Values estimated by a neural network for known or invented materials (not first-principles results)

We ran ML-r2SCAN meta-GGA on Ag–As–Se glass (3 at.% Ag, 58 at.% As and 39 at.% Se) (remark: a learned potential made the glass) and found that its static relative permittivity εr is 14.8.

When Sn₀.₅₃Al₀.₃₈Ga₀.₀₉Ox glass is calculated with ML-r2SCAN meta-GGA (remark: a learned potential made the glass), the static relative permittivity εr is 12.4.

We ran ML-r2SCAN meta-GGA on Sn₀.₅₃Ga₀.₂₇Zn₀.₂Ox glass (remark: a learned potential made the glass) and found that its static relative permittivity εr is 13.9.

When Si₀.₅₁Zn₀.₃₇W₀.₁₂Ox glass is calculated with ML-r2SCAN meta-GGA (remark: a learned potential made the glass), the static relative permittivity εr is 6.83.